ML-HSE06 gives Sr2RaIrO6 (strontium radium iridium oxide) (I4/m) an ε_inf of 4.8. ML-r2SCAN gives the (10-10) face of K2Mg2Si2O7 (P-31m) an ionisation energy of 4.1 eV. ML-r2SCAN gives the (013) face of La3Au4Sn4 intermetallic (Immm) a work function of 3.7 eV. ML-RPBE gives the (11-21) surface of ZrCoIn (P-62m) a ΔE_H (RPBE) of -0.8 eV. ML-r2SCAN+rVV10 gives a neutral V_O center in Sn(BrO3)4 (P2_1/c) (O-rich limit) a formation enthalpy of 0.6 eV. ML-HSE06 predicts that In2Al3Sb5 (indium aluminum antimonide) (I-4m2) has a predicted energy band gap of 1.4 eV. ML-r2SCAN with HSE06 band edges predicts that a V_Zn center in ZnP2 (zinc phosphide) (P2_1/c) (remark: further charges may be stable) has an ε(1-/0) − E_v of 0.4 eV. ML-r2SCAN gives the (111) face of PbCd2O4 (lead cadmium oxide) (Pbam) a surface energy per unit area of 0.9 J m⁻². ML-DD-RSH-CAM with spin-orbit coupling gives LiAlCr4S8 (lithium aluminum chromium sulfide) (F-43m) a predicted energy band gap of 2.7 eV. ML-HSE06, on the structure from r2SCAN+U predicts that Lu2BeCu2Si3O12 (C2/m) has an ε_inf of 3.2. ML-r2SCAN+rVV10 with HSE06 band edges gives the Ag(001)/Si-ended La2SiO5(010) interface an electron injection barrier of 2.3 eV. ML-r2SCAN gives the (100) face of Y8O11 (yttrium oxide) (P-1) a surface energy per unit area of 1.0 J m⁻².